Machine-learning estimates, not calculations

Within estimated HSE06, the nearest-neighbour pair of the Ti-on-Ca substitution and As on the Ca sublattice in fluorite CaF2 is found to have a binding energy, neutral complex from neutral partners of 2.05 eV.
Within ML-estimated HSE06, substitutional gallium on the aluminum sublattice next to an extra, interstitial cobalt atom in θ-Al2O3 is found to have an energy lowering upon pairing, Ga_Al(0) + Co_i(+1) → Ga_Al–Co_i(+1) of 0.01 eV.
Within ML-HSE06, the Na_In substitutional defect as a nearest neighbour of substitutional Si on the In site in zinc-blende InP (F-43m) is found to have a neutral-state association energy of 1.77 eV.
Fe on B's site next to interstitial Fe in h-BN was studied in ML-estimated HSE06, where its binding energy for E_F pinned at mid-gap equals 1.9 eV.
Within estimated HSE06, Si occupying one W site paired with Cl on the S sublattice at nearest-neighbour distance in 2H-WS2 (P63/mmc) is found to have a complex binding energy with E_F at the conduction band's bottom of 1.19 eV.
A complex of a Cr atom at an interstitial site and interstitial Ni in m-HfO2 was studied in surrogate HSE06, where its binding energy (attraction positive) for Cr_i(+2) + Ni_i(+2) → Cr_i–Ni_i(+4) equals -0.55 eV.
The N_O-Cu_i complex in monoclinic ZrO2 (P21/c) was studied in ML-HSE06, where its binding energy (positive if they attract) (N_O(+2) + Cu_i(+2) → N_O–Cu_i(+4)) equals -0.45 eV.
Ga at a site normally held by Sn as a nearest neighbour of one Sr atom in place of a host Sn atom in rutile SnO2 was studied in ML-predicted HSE06, where its complex binding energy with E_F at mid-gap equals 0.16 eV.
Within ML-estimated HSE06, the nearest-neighbour pair of one Sb atom in place of a host Si atom and the Ga_Si substitutional defect in 4H-SiC is found to have a binding energy for E_F pinned at the valence band's top of 0.19 eV.
Within surrogate HSE06, Ca on Ga's site next to Ti on Ga's site in wurtzite GaN is found to have a binding energy of the pair in charge state +1 of 0.37 eV.
Within ML-predicted HSE06, magnesium in place of one gallium atom next to substitutional tantalum on the gallium sublattice in zinc-blende GaP (F-43m) is found to have a charge-neutral pair binding energy of 1.75 eV.
Molybdenum replacing a lanthanum atom paired with a fluorine atom at an interstitial site in A-La2O3 was studied in ML-predicted HSE06, where its binding energy of the pair in charge state -2 equals 0.25 eV.
Within estimated HSE06, interstitial C immediately neighbouring the Be_i defect in zinc-blende GaSb is found to have a binding energy (positive if they attract) (Be_i(0) + C_i(0) → Be_i–C_i(0)) of 1.66 eV.
Within estimated HSE06, interstitial Co next to interstitial N in wurtzite AlN is found to have a pair binding energy for a Fermi level at the valence band's top of -1.32 eV.
Within ML-predicted HSE06, an extra Li atom between lattice sites with a single Mo atom replacing Ga as its nearest neighbour in β-Ga2O3 (C2/m) is found to have an energy gain upon Mo_Ga(0) + Li_i(+1) → Mo_Ga–Li_i(+1) of 0.08 eV.
The 1NN complex of Ta substituting for Zn with one In atom in place of a host Zn atom in zinc-blende ZnSe was studied in ML-estimated HSE06, where its complex binding energy for total charge +2 equals -0.23 eV.
Within surrogate HSE06, the 1NN complex of O occupying one In site with Fe at a site normally held by Ga in InGaZnO4 (P2/m) (an ordered alloy) is found to have a binding energy (positive if they attract) (between neutral defects) of 0.36 eV.
Within estimated HSE06, Hf on Si's site next to Sb on Si's site in beta-Si3N4 (P63/m) is found to have a complex binding energy for total charge -3 of 0.19 eV.
A single Mn interstitial and a vacancy left by a missing O atom on neighbouring sites in cubic Sc2O3 (Ia-3) was studied in surrogate HSE06, where its binding energy (positive if they attract) (v_O(-1) + Mn_i(-1) → v_O–Mn_i(-2)) equals 0.9 eV.
The 1NN complex of an interstitial Co atom with an interstitial Cr atom in diamond cubic Si was studied in ML-HSE06, where its binding energy (attraction positive) for Co_i(0) + Cr_i(+1) → Co_i–Cr_i(+1) equals 0.58 eV.
Within estimated HSE06, interstitial chlorine beside phosphorus on the oxygen site in rock-salt MgO is found to have an equilibrium binding energy at mid-gap of 1.86 eV.
The Re_W-Se_i complex in 2H-WSe2 was studied in ML-predicted HSE06, where its binding energy (positive if they attract) (Re_W(+1) + Se_i(0) → Re_W–Se_i(+1)) equals 0.21 eV.
A nearest-neighbor pair of a H_i interstitial and Ba on the Ga site in zinc-blende GaAs was studied in estimated HSE06, where its fixed-charge binding energy (q = +1) equals 0.66 eV.
Within surrogate HSE06, a complex of one O atom in an interstitial position and an extra Cr atom between lattice sites at nearest-neighbour separation in germanium is found to have a neutral binding energy of 0.57 eV.
The nearest-neighbour pair of one Be atom in place of a host C atom and one Te atom in place of a host C atom in C (Fd-3m) was studied in ML-HSE06, where its binding energy associated with Be_C(-2) + Te_C(+1) → Be_C–Te_C(-1) equals 3.7 eV.
Substitutional In on the Zn sublattice next to an extra, interstitial Na atom in wurtzite ZnO was studied in ML-predicted HSE06, where its binding energy with the Fermi level at mid-gap equals -0.48 eV.
The Ge_Si-P_O pair in α-quartz SiO2 was studied in ML-estimated HSE06, where its binding energy (positive if they attract) (Ge_Si(0) + P_O(+1) → Ge_Si–P_O(+1)) equals 0.81 eV.
Substitutional Fe on the Hf site adjacent to a single F interstitial in HfZrO4 (Pc) (an ordered alloy) was studied in ML-HSE06, where its association energy for Fe_Hf(-2) + F_i(-1) → Fe_Hf–F_i(-3) equals 0.04 eV.
Within surrogate HSE06, the F_S substitutional defect immediately neighbouring the Na_Mo substitutional defect in bulk 2H-MoS2 is found to have a binding energy for all-neutral constituents of 2.71 eV.
The nearest-neighbour configuration of the Sn_Sr substitutional defect and the V_O defect in tetragonal SrTiO3 was studied in ML-estimated HSE06, where its binding energy (positive if they attract) (Sn_Sr(0) + v_O(+2) → Sn_Sr–v_O(+2)) equals 0.23 eV.
The As_Zn-V_Zn complex in sphalerite ZnTe was studied in surrogate HSE06, where its complex binding energy, As_Zn(-1) + v_Zn(-2) → As_Zn–v_Zn(-3) equals -0.5 eV.
The first-neighbour pair formed by substitutional C on the As site and F on the As sublattice in zinc-blende AlAs was studied in ML-HSE06, where its fixed-charge binding energy (q = 0) equals 0.46 eV.